{"formula": "KTaO₃/Sr₀.₅Ca₀.₅SnO₃ heterostructure grown on Ba₀.₅Ca₀.₅TiO₃(001)", "xc": "an ML model of a dielectric-dependent hybrid + spin-orbit coupling", "remark": "this method failed a lab check", "conduction band offset ΔEc (positive if lower in KTaO₃) [eV]": 0.6}
{"formula": "SrHfO₃/YLuO₃ heterostructure grown on KTaO₃(001)", "xc": "an ML model of a dielectric-dependent hybrid + spin-orbit coupling", "remark": "this method failed a lab check", "conduction band offset ΔEc (positive if lower in SrHfO₃) [eV]": 0.9}
{"formula": "NaTaO₃/PbSnO₃ heterostructure grown on LaGaO₃(001)", "xc": "an ML model of a dielectric-dependent hybrid + spin-orbit coupling", "remark": "this method failed a lab check", "conduction band offset ΔEc (positive if lower in NaTaO₃) [eV]": -0.3}
{"formula": "β-Al₁.₂₅In₀.₂₅Ga₀.₅O₃/β-In₀.₇₅Ga₁.₂₅O₃ heterostructure grown on β-Al₀.₇₅In₀.₂₅GaO₃(001)", "xc": "an ML model of a dielectric-dependent hybrid + spin-orbit coupling", "remark": "this method failed a lab check", "conduction band offset ΔEc (positive if lower in β-Al₁.₂₅In₀.₂₅Ga₀.₅O₃) [eV]": -1.2}
{"formula": "Y₀.₅Bi₀.₅LuO₃/Sr₀.₅Pb₀.₅SnO₃ heterostructure grown on PrScO₃(001)", "xc": "an ML model of a dielectric-dependent hybrid + spin-orbit coupling", "remark": "this method failed a lab check", "conduction band offset ΔEc (positive if lower in Y₀.₅Bi₀.₅LuO₃) [eV]": -1.6}
{"formula": "Ca₀.₅Pb₀.₅SnO₃/Ba₀.₅Ca₀.₅GeO₃ heterostructure grown on Sr₀.₅Pb₀.₅Ti₀.₇₅Ge₀.₂₅O₃(001)", "xc": "an ML model of a dielectric-dependent hybrid + spin-orbit coupling", "remark": "this method failed a lab check", "conduction band offset ΔEc (positive if lower in Ca₀.₅Pb₀.₅SnO₃) [eV]": -2.3}
{"formula": "β-Al₀.₂₅In₀.₂₅Ga₁.₅O₃/β-In₀.₂₅Ga₁.₇₅O₃ heterostructure grown on β-Al₀.₇₅In₀.₅Ga₀.₇₅O₃(001)", "xc": "an ML model of a dielectric-dependent hybrid + spin-orbit coupling", "remark": "this method failed a lab check", "conduction band offset ΔEc (positive if lower in β-Al₀.₂₅In₀.₂₅Ga₁.₅O₃) [eV]": -0.2}
{"formula": "CaZr₀.₅Sn₀.₅O₃/LaScO₃ heterostructure grown on SrSnO₃(001)", "xc": "an ML model of a dielectric-dependent hybrid + spin-orbit coupling", "remark": "this method failed a lab check", "conduction band offset ΔEc (positive if lower in CaZr₀.₅Sn₀.₅O₃) [eV]": 0.3}
{"formula": "LaScO₃/KTaO₃ heterostructure grown on SrTiO₃(001)", "xc": "an ML model of a dielectric-dependent hybrid + spin-orbit coupling", "remark": "this method failed a lab check", "conduction band offset ΔEc (positive if lower in LaScO₃) [eV]": -2.7}
{"formula": "LaAl₀.₇₅Ga₀.₂₅O₃/CaZrO₃ heterostructure grown on Ba₀.₅Pb₀.₅SnO₃(001)", "xc": "an ML model of a dielectric-dependent hybrid + spin-orbit coupling", "remark": "this method failed a lab check", "conduction band offset ΔEc (positive if lower in LaAl₀.₇₅Ga₀.₂₅O₃) [eV]": 0.2}
{"formula": "PbTiO₃/AgTaO₃ heterostructure grown on Ba₀.₅Pb₀.₅TiO₃(001)", "xc": "an ML model of a dielectric-dependent hybrid + spin-orbit coupling", "remark": "this method failed a lab check", "conduction band offset ΔEc (positive if lower in PbTiO₃) [eV]": 0.4}
{"formula": "La₀.₅Bi₀.₅Al₀.₂₅Sc₀.₇₅O₃/K₀.₅Na₀.₅SbO₃ heterostructure grown on LaAl₀.₇₅Lu₀.₂₅O₃(001)", "xc": "an ML model of a dielectric-dependent hybrid + spin-orbit coupling", "remark": "this method failed a lab check", "conduction band offset ΔEc (positive if lower in La₀.₅Bi₀.₅Al₀.₂₅Sc₀.₇₅O₃) [eV]": -2.5}
{"formula": "SrZrO3/KNb0.5Sb0.5O3 on PrScO3(001)", "xc": "an ML model of a dielectric-dependent hybrid + spin-orbit coupling", "remark": "this method failed a lab check", "conduction band offset ΔEc (positive if lower in SrZrO₃) [eV]": -1.6}
{"formula": "Sr₀.₅Pb₀.₅SnO₃/CaSnO₃ heterostructure grown on Ba₀.₅Ca₀.₅Sn₀.₇₅Ti₀.₂₅O₃(001)", "xc": "an ML model of a dielectric-dependent hybrid + spin-orbit coupling", "remark": "this method failed a lab check", "conduction band offset ΔEc (positive if lower in Sr₀.₅Pb₀.₅SnO₃) [eV]": 0.2}
{"formula": "SrTiO₃/SrSnO₃ heterostructure grown on Ba₀.₅Sr₀.₅TiO₃(001)", "xc": "an ML model of a dielectric-dependent hybrid + spin-orbit coupling", "remark": "this method failed a lab check", "conduction band offset ΔEc (positive if lower in SrTiO₃) [eV]": 0.1}
{"formula": "BaSnO₃/SrHf₀.₅Ti₀.₅O₃ heterostructure grown on GdScO₃(001)", "xc": "an ML model of a dielectric-dependent hybrid + spin-orbit coupling", "remark": "this method failed a lab check", "conduction band offset ΔEc (positive if lower in BaSnO₃) [eV]": 1.6}
{"formula": "SrGeO₃/PbZr₀.₅Hf₀.₅O₃ heterostructure grown on LaScO₃(001)", "xc": "an ML model of a dielectric-dependent hybrid + spin-orbit coupling", "remark": "this method failed a lab check", "conduction band offset ΔEc (positive if lower in SrGeO₃) [eV]": 1.9}
{"formula": "β-Al₀.₂₅In₀.₅Ga₁.₂₅O₃/β-AlGaO₃ heterostructure grown on β-Al₀.₂₅In₀.₅Ga₁.₂₅O₃(010)", "xc": "an ML model of a dielectric-dependent hybrid + spin-orbit coupling", "remark": "this method failed a lab check", "conduction band offset ΔEc (positive if lower in β-Al₀.₂₅In₀.₅Ga₁.₂₅O₃) [eV]": 1.1}
{"formula": "β-Al1.5Ga0.5O3/β-Al1.25In0.25Ga0.5O3 on β-Al0.75Ga1.25O3(010)", "xc": "an ML model of a dielectric-dependent hybrid + spin-orbit coupling", "remark": "this method failed a lab check", "conduction band offset ΔEc (positive if lower in β-Al₁.₅Ga₀.₅O₃) [eV]": -0.8}
{"formula": "PbZr₀.₂₅Hf₀.₇₅O₃/PbHfO₃ heterostructure grown on SrZr₀.₇₅Ti₀.₂₅O₃(001)", "xc": "an ML model of a dielectric-dependent hybrid + spin-orbit coupling", "remark": "this method failed a lab check", "conduction band offset ΔEc (positive if lower in PbZr₀.₂₅Hf₀.₇₅O₃) [eV]": 0.1}
{"formula": "NaSbO₃/KTa₀.₅Nb₀.₅O₃ heterostructure grown on Ba₀.₅Pb₀.₅TiO₃(001)", "xc": "an ML model of a dielectric-dependent hybrid + spin-orbit coupling", "remark": "this method failed a lab check", "conduction band offset ΔEc (positive if lower in NaSbO₃) [eV]": 0.9}
{"formula": "KTa0.5Sb0.5O3/KTaO3 on KTaO3(001)", "xc": "an ML model of a dielectric-dependent hybrid + spin-orbit coupling", "remark": "this method failed a lab check", "conduction band offset ΔEc (positive if lower in KTa₀.₅Sb₀.₅O₃) [eV]": -0.9}
{"formula": "β-Al1.25In0.25Ga0.5O3/β-Al1.5In0.5O3 on β-Al1.5In0.5O3(010)", "xc": "an ML model of a dielectric-dependent hybrid + spin-orbit coupling", "remark": "this method failed a lab check", "conduction band offset ΔEc (positive if lower in β-Al₁.₂₅In₀.₂₅Ga₀.₅O₃) [eV]": 0.1}
{"formula": "SrSnO₃/Sr₀.₅Pb₀.₅TiO₃ heterostructure grown on Sr₀.₅Pb₀.₅HfO₃(001)", "xc": "an ML model of a dielectric-dependent hybrid + spin-orbit coupling", "remark": "this method failed a lab check", "conduction band offset ΔEc (positive if lower in SrSnO₃) [eV]": 0.0}